Machine-learning estimates

ML-r2SCAN+rVV10 gives amorphous Te₆₅Ge₃₁As₄ (remark: a learned potential made the glass) an energy of formation from the elements of 0.07 eV atom⁻¹.
ML-r²SCAN predicts that the largely disordered Tc₃Sr/Al₂O₃ interface (remark: a learned potential made the glass) has an unrelaxed W_sep of 3.18 J/m2.
ML-r²SCAN gives CuPd₄S₈ (No. 166) a formation energy from the elements of -0.27 eV atom⁻¹.
ML-GGA-PBEsol predicts that LaScSe2 (R-3m) has a formation energy from the elements of -1.84 eV atom⁻¹.
ML-HSE predicts that Na₄Li₂Ce₃S₉ (No. 15) has a predicted E_gap of 2.19 eV.
ML-r²SCAN predicts that a neutral vacant magnesium site in Heusler MgNi₂Sn (Mg-rich growth conditions) has an E_form of 1.16 eV.
ML-HSE06+SOC gives In0.0625Al0.625Ga0.3125N/In0.5625Ga0.4375As on GaN(10−10) (remark: this method failed a lab check) a valence band discontinuity ΔEv (positive if higher in the first layer) of -1.36 eV.
ML-r²SCAN predicts that crystalline MoC on amorphous Al2O3 with 4.5 O/nm² between them (remark: a learned potential made the glass; this method failed a lab check) has an effective gate work function φm,eff of 4.53 eV.
ML-r²SCAN predicts that Y₂Zn₃Ga₃Co₂Ru₂ (No. 38) has a bulk modulus B of 113 GPa.
ML-r2SCAN+rVV10 predicts that C13H28N2O13 (P-62c) has a formation energy from the elements of -0.62 eV atom⁻¹.
ML-r2SCAN+rVV10 gives amorphous Si₀.₅₆Ca₀.₂₇B₀.₁₁Al₀.₀₆O₀.₄₉N₀.₇₇ (remark: a learned potential made the glass) an energy of formation from the elements of -1.91 eV atom⁻¹.
ML-r2SCAN with hybrid band edges predicts that amorphous Sn0.8Ga0.2O1.9 on GaN (remark: a learned potential made the glass; this method failed a lab check) has a conduction band discontinuity ΔEc (positive if higher in the insulator) of -1.05 eV.
ML-r²SCAN predicts that ordered CaZr₀.₅Ti₀.₅GeO₅ (No. 2) (for T = 300 K) has a lattice thermal conductivity κl in the absence of isotopic disorder of 3.17 W/(m K).
ML-r2SCANh predicts that ordered MgSn₀.₁₂₅Ge₀.₈₇₅As₁.₅P₀.₅ (No. 1) has a low-frequency dielectric constant of 11.0.
ML-r2SCAN+rVV10 with HSE06 band edges predicts that Fm-3m K2O(110) on P-4m2 CdZnTe2(100) [zincblende (110)], fit 2 has a valence band discontinuity ΔEv (positive if higher in the film) of -0.63 eV.
ML-r2SCAN+rVV10 predicts that the (10-14) surface of Y2BiS (R-3m) has an E_vac − EF of 3.27 eV.